Calculated results with some random noise added

With approximate HSE06 hybrid DFT, we obtain for the O–N complex (Oᵢ–N_{Si}) in diamond cubic elemental silicon a binding energy Eb (N_{Si}⁰ + Oᵢ⁰ -> (N_{Si}–Oᵢ)⁰, positive = bound) of 0.85 eV.
Calculations on C on Si's site next to a vacancy of O in alpha-quartz SiO2 in P3221 with approximate HSE06 hybrid DFT (remark: some electrons of C_Si–v_O(-3) may be the host's own; C_Si–v_O(-3) may not be converged) yield a transition level ε(2−/3−) measured from the VBM of 7.41 eV.
With approximate HSE06 hybrid DFT, we obtain for the Zn–C complex (Zn_{Ga}–C_{As}) in CuAu-I ordered In₀.₅Ga₀.₅As (chemically ordered alloy) a binding energy Eb (EF at the VBM, positive = bound) of -0.24 eV.
Calculations on the Ti–F complex (Ti_{Hf}–F_{O}) in ordered Hf₀.₅Zr₀.₅O₂ in Pc (chemically ordered alloy) with approximate HSE06 hybrid DFT yield a binding energy Eb (neutral defects, positive = bound) of 2.26 eV.
With approximate HSE06 hybrid DFT, we obtain for Si on C's site next to Sn on C's site in C in Fd-3m (remark: Si_C–Sn_C(-2) may not be converged) a binding energy Eb (Si_{C}⁰ + Sn_{C}⁰ + 2 e⁻ -> (Si_{C}–Sn_{C})²⁻, positive = bound) of -2.06 eV.
Calculations on Zr on La's site next to a vacancy of O in hexagonal La2O3 in P-3m1 with approximate HSE06 hybrid DFT yield a binding energy Eb (Zr_{La}⁺ + Vac_{O}²⁺ -> (Zr_{La}–Vac_{O})³⁺, positive = bound) of 0.46 eV.
With approximate HSE06 hybrid DFT, we obtain for Cl migration by the vacancy mechanism in ZnS in F-43m (zinc-blende, on S's site, paired with a vacancy of S, charge +3) (remark: The guest and the vacancy have formal charges of one sign, so they may repel, and be kept together only by the definition) an Em (3D) of 1.62 eV.
Calculations on the F–F complex (Fᵢ–Fᵢ) in wurtzite gallium(III) nitride in P6₃mc with approximate HSE06 hybrid DFT (remark: F_i can rearrange into a lower defect) yield a binding energy Eb (EF at the CBM, positive = bound) of 0.08 eV.
With approximate HSE06 hybrid DFT, we obtain for an As-vacancy complex (Vac_{Ge}–As_{Ge}) in diamond-cubic germanium a transition level ε(0/−) measured from the VBM of -0.13 eV.
With approximate r2SCAN meta-GGA, we obtain for Hᵢ migration in fcc nickel in Fm3̄m an Em (3D) of 0.13 eV.
Calculations on the vacancy–Li complex (Vac_{Se}–Li_{Zn}) in zinc-blende ZnSe with approximate HSE06 hybrid DFT yield a binding energy Eb (EF at midgap, positive = bound) of 1.22 eV.
With approximate HSE06 hybrid DFT, we obtain for the P–B complex (P_{Si}–B_{C}) in 4H-carborundum in P6₃mc a binding energy Eb (neutral defects, positive = bound) of 3.67 eV.
With approximate r2SCAN meta-GGA, we obtain for Auᵢ migration in zinc-blende gallium(III) antimonide in F4̄3m (1+ charge state) an Em (3D) of 0.3 eV.
Calculations on the La–C complex (La_{Hf}–C_{O}) in hafnium dioxide (HfO₂) in Pca2₁ with approximate HSE06 hybrid DFT yield a binding energy Eb (C_{O}⁻ + La_{Hf}⁻ -> (C_{O}–La_{Hf})²⁻, positive = bound) of 0.03 eV.
Calculations on the vacancy–Si complex (Vac_{Ga}–Si_{Ga}) in monoclinic gallia with approximate HSE06 hybrid DFT (remark: the host may rearrange around Si_Ga–v_Ga(+1); Si_Ga–v_Ga can rearrange into a lower defect) yield a transition level ε(+/2−) measured from the VBM of 1.92 eV.
Calculations on a vacancy of Si next to a vacancy of Si in zinc-blende SiGe in F-43m (an ordered alloy) with approximate HSE06 hybrid DFT (remark: v_Si–v_Si(0) can rearrange into a lower defect; v_Si–v_Si can rearrange into a lower defect) yield a binding energy Eb (neutral defects, positive = bound) of 1.27 eV.